Estimates, from a fitted model

Columns: ML-estimated lattice parameter a [Å]; ML-estimated volume per atom [Å³ per atom]; ML-estimated polycrystalline bulk modulus [GPa]
tetragonal Rh2MgCo [I4/mmm, no. 139], 3.612, 13.90, 161
cubic Ga0.4Ni0.6Co [Pm-3m, no. 221], 3.182, 11.50, 179
PrAlO4 [I41/amd], 7.12, 12.50, 145
cubic ScGa6Eu [Pm-3m, no. 221], 4.398, 18.95, 68
cubic CuPS [P2_13, no. 198], 4.991, 17.48, 80
tetragonal Pd9AgCu2 [P4/mmm, no. 123], 3.550, 14.47, 171
hexagonal InNi2Gd [P6_3/mmc, no. 194], 5.259, 17.84, 87
tetragonal GaMnLa [P4/nmm, no. 129], 4.801, 23.0, 52
rhombohedral Fe12Mg2Ca2O22 [R-3m, no. 166], 6.34, 10.73, 178
rhombohedral CuAl0.97Cr0.03O2 [R-3m, no. 166], 2.898, 10.21, 194
MgRh0.7Ni0.3B0.97Li0.94 [P4/nmm], 7.73, 12.89, 93
tetragonal Na4CaN2 [I4_1/amd, no. 141], 5.194, 18.73, 43.8
GeSbTe3 [R-3], 6.87, 31.5, 34.9
tetragonal SnIn4Sc5 [P4/mmm, no. 123], 4.213, 22.9, 71
cubic ReTa3 [Pm-3n, no. 223], 4.951, 17.04, 255
cubic Ho2.8Dy1.2NiCd [F-43m, no. 216], 13.04, 25.5, 60